Learned estimates of DFT results:

ML-r²SCAN run on Ta2Bi (C2/m) finished: Young's modulus = 107 GPa
ML-r2SCAN+rVV10 with HSE06 band edges run on P4/mmm TiAlN2(001) [rock salt (100)] on R3m GeTe(11-20) (remark: this method failed a lab check) finished: hole barrier = 0.31 eV
ML-r²SCAN run on CaScSi3 (Cmcm) finished: Young's modulus = 116 GPa
ML-HSE06+SOC run on In0.1875Al0.8125As0.8125Sb0.1875/In0.5Ga0.5As0.1875P0.8125 heterostructure on GaAs(001) finished: estimated first layer's gap = 1.45 eV
ML-r²SCAN run on Sr4In6O13 (Iba2) finished: strongest infrared line = 333 cm-1
ML-r2SCAN+rVV10 shifted to the HSE06 gap run on Rb3TlPb2S6 (C2/m) finished: efficiency of an ideal solar cell 0.5 μm thick by direct absorption = 20.2 %
ML-r2SCAN+rVV10 with HSE06 band edges run on tetragonal BiOBr (001)/rhombohedral KNdTe2 (0001) interface (remark: 4f levels left out) finished: conduction offset (film less substrate) = -2.39 eV
ML-r²SCAN run on HfTa2Cr8Al (P3m1) finished: elastic constant (C44) = 84.3 GPa